Estimates, from a fitted model

Columns: ML-estimated Debye temperature Θ_D [K]; ML-estimated thermal conductivity k [W/(m K)]
Y2N3: 482 5.8
Co15In2S15: 372 2.7
LaCd0.06Zn0.54Sb2: 241 7.2
Rh4PrP12: 500 6.6
MnTa: 392 48
Sr15HfIn12Bi15Sb2: 151 2.0
Fe2Sb2O7: 525 9
TiB2Pt2: 318 14